Approximate values from a learned model for real and hypothetical materials (not calculations)

With ML-r2SCAN+rVV10, we obtain for TiSbAtCBr₁₂ in P2₁ a spin-orbit-corrected formation energy per atom of -0.6 eV per atom.
With ML-r2SCAN meta-GGA, we obtain for Cu6AmO8I in Fm-3m a spin-orbit-corrected formation energy per atom of -1.2 eV per atom.
With ML-r2SCAN meta-GGA, we obtain for Sr₄MgAg₃ in Pmm2 a spin-orbit-corrected formation energy per atom of -0.2 eV per atom.
With ML-r2SCAN meta-GGA, we obtain for Ag₂PtZn₂ in C2/m a spin-orbit-corrected formation energy per atom of -0.2 eV per atom.
Calculations on Ba₃AsN in P6₃/mmc with ML-r2SCAN+rVV10 yield a spin-orbit-corrected formation energy per atom of -1.1 eV per atom.
Calculations on TaRh₂Ga in P4/mmm with ML-r2SCAN meta-GGA yield a spin-orbit-corrected formation energy per atom of -0.6 eV per atom.
Calculations on V₂RhPtAl₂ in P4/mmm with ML-r2SCAN meta-GGA yield a spin-orbit-corrected formation energy per atom of -0.8 eV per atom.
With ML-r2SCAN meta-GGA, we obtain for Mn₂Pd₄Mg₃ in C2/m a spin-orbit-corrected formation energy per atom of -0.5 eV per atom.
With ML-r2SCAN+rVV10, we obtain for Tl2ZnSiS4 in I-42m a spin-orbit-corrected formation energy per atom of -0.7 eV per atom.
With ML-r2SCAN meta-GGA, we obtain for Hf₅MoAl₆ in C2/m a spin-orbit-corrected formation energy per atom of -0.4 eV per atom.
Calculations on Zr₂TaIr in Pmmm with ML-r2SCAN meta-GGA yield a spin-orbit-corrected formation energy per atom of -0.5 eV per atom.
Calculations on VCo₃Ir₁₂ in P4/mmm with ML-r2SCAN meta-GGA yield a spin-orbit-corrected formation energy per atom of -0.1 eV per atom.
With ML-r2SCAN meta-GGA, we obtain for La₄AlP₄Pt₂RhO₄ in Pmmn a spin-orbit-corrected formation energy per atom of -2.3 eV per atom.
With ML-r2SCAN+rVV10, we obtain for K₃Ta₂AsTe₁₁ in Cc a spin-orbit-corrected formation energy per atom of -0.5 eV per atom.
Calculations on Y₃Sn₃MnSb₂ in P-62m with ML-r2SCAN meta-GGA yield a spin-orbit-corrected formation energy per atom of -0.7 eV per atom.
With ML-r2SCAN meta-GGA, we obtain for Ta₅VNi₂ in Fm-3m a spin-orbit-corrected formation energy per atom of -0.1 eV per atom.